Surrogate-model predictions

a film of ZnGeO3(0001) (R-3) on RbLaS2(0001) (R-3m) was studied in ML-predicted r2SCAN+rVV10, where its interface separation energy equals 0.37 J/m^2. LaScO<sub>3</sub> (100) with a body-centered cubic W (110) overlayer was studied in ML-predicted r2SCAN+rVV10 (remark: this method failed a lab check: work of separation), where its interface separation energy equals 2.05 J/m^2. HfSe<sub>2</sub> (0001) with an InGaSb<sub>2</sub> (100) [zincblende (110)] overlayer was studied in ML-predicted r2SCAN+rVV10, where its interface separation energy equals 0.24 J/m^2. Within ML-predicted r2SCAN+rVV10, Fm-3m ZrB12(100) on R-3m GeSb2Te4(0001) (remark: this method failed a lab check: work of separation) is found to have an interface separation energy of 0.86 J/m^2. Within ML-predicted r2SCAN+rVV10, BaZrO<sub>3</sub> (110) with a KBr (100) overlayer is found to have an interface separation energy of 0.42 J/m^2. CaS (100) with a BaSiO<sub>3</sub> (001) overlayer was studied in ML-predicted r2SCAN+rVV10, where its interface separation energy equals 0.59 J/m^2. Within ML-predicted r2SCAN+rVV10, C2/m NbAs2(10-1) on P4/mmm TaRu(110) is found to have an interface separation energy of 3.38 J/m^2. Within ML-predicted r2SCAN+rVV10, Bi (0001) on baddeleyite-structured HfO<sub>2</sub> (−111) (remark: this method failed a lab check: a work of adhesion's change between two substrates) is found to have a work of interfacial separation per unit area of 0.41 J/m^2. Within ML-predicted r2SCAN+rVV10, R-3m AgInO2(11-20) on R-3m RbErS2(10-14) is found to have an interface separation energy of 0.89 J/m^2. Ti<sub>3</sub>Se<sub>4</sub> (10-10) with a Mo<sub>3</sub>Si (100) overlayer was studied in ML-predicted r2SCAN+rVV10, where its interface separation energy equals 2.29 J/m^2. Within ML-predicted r2SCAN+rVV10, R-3m B6P(0001) on Fm-3m LiI(100) is found to have an interface separation energy of 0.6 J/m^2. SnO<sub>2</sub> (100) with an AlP (110) overlayer was studied in ML-predicted r2SCAN+rVV10, where its interface separation energy equals 1.64 J/m^2. Within ML-predicted r2SCAN+rVV10, P63/mmc La(0001) on I-42d CuAlSe2(101) (remark: this method failed a lab check: work of separation) is found to have an interface separation energy of 1.73 J/m^2. MnBi (10-10) with a TiB<sub>2</sub> (10-12) overlayer was studied in ML-predicted r2SCAN+rVV10, where its interface separation energy equals 2.21 J/m^2. Within ML-predicted r2SCAN+rVV10, Zn (10-10) with a Nb<sub>5</sub>Ge<sub>3</sub> (110) overlayer is found to have an interface separation energy of 3.06 J/m^2. Cu<sub>2</sub>ZnSnSe<sub>4</sub> (100) with an Ag (100) overlayer was studied in ML-predicted r2SCAN+rVV10 (remark: this method failed a lab check: work of separation), where its interface separation energy equals 1.27 J/m^2.